Crystal  Symmetry  Functional  Largest thickness coupling k2 [%]
Al32CdHg7As32Se8  R3m  ML-r²SCAN+rVV10 and r²SCAN  0.21
LiPN₂  I4̄2d  ML-DFT (r2SCAN)  1.31
Cs₂AuH₅  I4mm  ML-DFT (r2SCAN)  1.47
Cd₂SeTe  I4̄2d  ML-r²SCAN+rVV10 and r²SCAN  0.42
SrMg₂Bi₆Pt₃O₁₈  R3  ML-r²SCAN and HSE06  24.27
AgCuCdSiS₄  I4̄  ML-DFT (r2SCAN)  1.16
Dy₁₁Y₅O₂₄  P1  ML-DFT (r2SCAN)  0.04
MnSbTe  P2₁3  ML-DFT (r2SCAN)  0.16
bismuth telluride (Bi₂Te₃)  P6₃mc  ML-r²SCAN+rVV10 and r²SCAN  0.90
Sc₄Ge₃O₁₂  P1  ML-DFT (r2SCAN)  1.09
SrSmGaO4  Pna21  ML-DFT (r2SCAN)  0.28
Ba₃Zn₃(TeO₆)(AsO₄)₂  P1  ML-DFT (r2SCAN)  2.99
Gd₇ScO₁₂  I2₁2₁2₁  ML-r²SCAN and HSE06  0.00
CaCoSeO₆  P312  ML-PBEsol+U  0.22
Al3Si4Sb3  Pca21  ML-DFT (r2SCAN)  0.05
YBO₂S  Cmc2₁  ML-DFT (r2SCAN)  0.11